Machine-learning estimates, not calculations

monoclinic HfO2, C_Hf substitution paired with a P_O substitution by surrogate HSE06 (remark: shallow levels aren't counted) → transition level below conduction band (+3/-1) 2.9 eV